All results below come from a machine-learned surrogate that estimates what the named method would give; none is a calculation or measurement. Some random noise has been added.

ML-HSE06 | an O interstitial defect adjacent to As-site Si in zinc blende AlAs (F-43m) | E<sub>bind</sub> for neutral pair from neutral constituents (energy cost of separating the pair) | about 1.36 eV
The ML-HSE06 binding energy (positive if they attract) (between neutral defects) for an In atom occupying a Si lattice site complexed with a Br atom occupying a Si lattice site in zinc-blende SiGe (chemically ordered alloy) is 1.13 eV.
The ML-r²SCAN interfacial segregation energy for the hydrogen interstitial in the interfacial region of Bi/Si(111) (remark: an idealized interface) is -1.4 eV.
Evaluating the relaxed separation work (lower of the values for leaving the impurity on the film or on the substrate) for the Au(001)/SnO2(100) (rutile type) interface with hydrogen at 5.5 atoms per nm² (remark: this method failed a lab check: a work of adhesion's change between two substrates) with ML-r2SCAN+rVV10 gives 0.40 J/m².
ML-HSE06 binding energy Eb (positive = bound) for neutral defects for the As-Si pair (AsLa–SiO) in hexagonal La₂O₃: about 4.9 eV.
This section concerns a single cobalt interstitial sitting between the Tl film and the SiGe(110) surface (remark: an idealized interface), whose segregation energy (dopant energy at the best interface site minus that inside the semiconductor) in ML-r²SCAN is -1.2 eV.
Method: ML-r2SCAN+rVV10; property: relaxed work of adhesion; structure: the Cu(111)/LiF(110) (rock salt type) boundary decorated with 9.0 atoms/nm² of hydrogen (remark: this method failed a lab check: a work of adhesion's change between two substrates); value: 0.6 J/m².
